Estimated by a model fitted to DFT

α-Al2O3 (R-3c), interstitial C next to interstitial Cu by ML-predicted HSE06 (remark: shallow levels aren't counted) → -1/-3 thermodynamic level (from VBM) 7.83 eV
rutile SnO2 (P42/mnm), nearest-neighbor pair of strontium in place of one tin atom and indium at a tin site by ML-predicted HSE06 (remark: shallow levels aren't counted) → transition level above valence band (0/-1) 0.96 eV
monoclinic ZrO2, interstitial N atom immediately neighbouring Y at a site normally held by Zr by ML-estimated HSE06 (remark: shallow levels aren't counted) → transition level above valence band (+1/0) 2.19 eV
C (Fd-3m), complex of Sn on the C site and interstitial Li by ML-predicted HSE06 (remark: shallow levels aren't counted) → ε(+1/0) above the valence band maximum 3.89 eV
zinc-blende GaAs, Fe_i-Na_i complex by ML-HSE06 (remark: shallow levels aren't counted) → ε(+2/+1) above the valence band maximum 0.43 eV
polar orthorhombic HfO2, Re occupying one Hf site immediately neighbouring Sr on the Hf sublattice by ML-predicted HSE06 (remark: shallow levels aren't counted) → thermodynamic -1/-2 level above the valence band 4.23 eV
hexagonal boron nitride, complex formed by the chromium interstitial and the vanadium interstitial by ML-HSE (remark: shallow levels aren't counted) → transition level above valence band (+4/+3) 0.49 eV
hexagonal La2O3 (P-3m1), Ga on La's site next to Li on La's site by ML-estimated HSE06 (remark: shallow levels aren't counted) → 0/-2 level, VBM-referenced 1.4 eV
c-In2O3, single N atom replacing O and Ag occupying one In site side by side by estimated HSE06 (remark: shallow levels aren't counted) → thermodynamic 0/-2 level above the valence band 2.58 eV
wurtzite GaN, W at a site normally held by Ga and an extra H atom between lattice sites on neighbouring sites by estimated HSE06 (remark: shallow levels aren't counted) → transition level for +3/+2 relative to the VBM 0.87 eV
2H-MoS2, N at a site normally held by S adjacent to one Al atom in place of a host Mo atom by estimated HSE06 (remark: shallow levels aren't counted) → E(-1/-2) − E_VBM 0.63 eV
4H-SiC, H_C-Cl_i complex by surrogate HSE06 (remark: shallow levels aren't counted) → location of ε(+2/+1) above the valence band edge 0.31 eV
zinc-blende ZnS, 1NN complex of interstitial Ni with Ag on the Zn sublattice by ML-HSE06 (remark: shallow levels aren't counted) → transition level above valence band (0/-1) 1.92 eV
monoclinic Ga2O3, vacancy on the Ga sublattice paired with one Cu atom in place of a host Ga atom at nearest-neighbour distance by estimated HSE06 (remark: shallow levels aren't counted) → (+1/0) level measured from the valence band maximum 1.59 eV
SiGe, ordered as zinc blende (the real alloy is random), Mg_Si-C_i complex by estimated HSE06 (remark: shallow levels aren't counted) → ε(-1/-2) − E_V 0.77 eV
tetragonal SrTiO3 (I4/mcm), B occupying one Sr site immediately neighbouring Zn substituting for Sr by ML-predicted HSE06 (remark: shallow levels aren't counted) → location of ε(-1/-3) above the valence band edge 3.3 eV